ML-r2SCAN gives NaSbSe2 (C222_1) an average LTC at 300 K excluding isotope scattering, from r2SCAN Boltzmann transport calculations of 0.7 W/(m K).
ML-HSE06 gives a magnesium-on-tellurium antisite in Mg2TeSe (R-3m) (remark: further charges may be stable) a charge-state transition level (0/-) referenced to the VBM of 1.5 eV.
an ML model of a dielectric-dependent hybrid with spin–orbit coupling predicts that the β-(InxGa1−x)2O3 (x = 0.125)/β-Al1.25In0.25Ga0.5O3 heterojunction (substrate: β-Al1.25In0.25Ga0.5O3(001)) (remark: this method failed a lab check) has a VBO (first layer − the second layer) of 0.2 eV.
ML-r2SCAN predicts that GeBi2O4 (Ama2) has a B0 of 41 GPa.
ML-HSE06 with spin–orbit coupling gives Al0.8125Ga0.1875P/Al0.1875Ga0.8125P on AlAs0.1875P0.8125(110) (remark: this method failed a lab check) a VBO (first layer − the second layer) of -0.4 eV.
ML-r²SCAN+rVV10 predicts that BaCu2Sb (Aea2) has an unscreened plasma frequency of 3.2 eV.
ML-r2SCAN predicts that CaMgGa6 (Pmm2) has an unscreened plasma frequency of 5.6 eV.
ML-r²SCAN with HSE06's shift predicts that silver-germanium-selenium-sulfur glass (7 at.% Ag, 10 at.% Ge, 66 at.% Se and 17 at.% S) (remark: a learned potential made the glass; this method failed a lab check) has a predicted optical gap E_opt from Tauc extrapolation of 1.3 eV.
ML-HSE06 predicts that AuGaO2 (R-3m) has a high-frequency relative permittivity of 6.3.
ML-r2SCAN predicts that InNi on top of HfO2, with 7 O/nm² at the interface (remark: a learned potential made the glass; this method failed a lab check) has an effective work function (EWF) of 4.9 eV.
ML-r2SCAN predicts that Sc3Hf2Si4 (Pnma) has a formation energy per atom of -0.9 eV/atom.
ML-r2SCAN gives Rb2NaYSe4 (I-42m) a r2SCAN high-frequency relative permittivity of 4.6.
ML-r²SCAN with HSE06 band edges gives a platinum atom occupying a sulfur lattice site in Cu2MgSiSeS3 (Cm) (in the growth that favours it most) (remark: further charges may be stable) a formation energy with the Fermi level at midgap of 2.3 eV.
an ML model of a dielectric-dependent hybrid with spin–orbit coupling predicts that the CaHfO3/SrxCa1−xHfO3 (x = 0.5) heterojunction (substrate: LaScO3(001)) (remark: this method failed a lab check) has a CBO (second layer − the first layer) of -0.2 eV.
ML-r2SCAN gives a dilute Nb solute in In (I4/mmm) a solution enthalpy referenced to the pure solute element of 1.2 eV.
ML-r²SCAN+rVV10 predicts that Ti28.9Ta2.7Zn2O66.4 glass (remark: a learned potential made the glass) has a ΔEf of -3.2 eV/atom.